Estimated by a model fitted to DFT

{"formula": "SiC", "sg": "F-43m", "case": "vanadium migration by the interstitial mechanism, 3C, charge +2", "xc": "ML-predicted r2SCAN", "migration barrier [eV]": 3.08}
{"formula": "MgO", "case": "+3 state of the Sc interstitial, rock-salt", "xc": "ML-predicted r2SCAN", "energy barrier for diffusion (excluding formation) [eV]": 2.31}